# Values estimated by a neural network for known or invented materials (not first-principles results)

[ML-r2SCAN+rVV10] Sn(100)–BaO(001) interface (remark: this method failed a lab check): interfacial cleavage energy = 0.7 J/m2
[ML-DFT-HSE06] MgTi2O5 (Pbcn), Ti-site vanadium (remark: further charges may be stable): (0/-) CTL above the VBM = 3.4 eV
[ML-r2SCAN+rVV10 with HSE06 band edges] TiSi2(021) [Cmcm]/AlSb(111)B [F-43m] contact (remark: this method failed a lab check): E_c − E_F at the interface = 1.1 eV
[ML-DFT-PBEsol] La2Y3Si4 (P21/c): predicted energy band gap = 0.0 eV
[ML-DFT-r2SCAN] HfNbZn4Ni10Ge2Sb4 (Cm): formation enthalpy = -0.3 eV atom⁻¹
[ML-r2SCAN+rVV10] Cd(0001)–LiF(001) interface (remark: this method failed a lab check): interfacial cleavage energy = 0.3 J/m2
[an ML model of a learned potential] amorphous Si38Te27Se35: mass density (ρ) = 3.5 g/cm3
[ML-DFT-HSE06] Ag7CrF12 (R-3): predicted energy band gap = 0.0 eV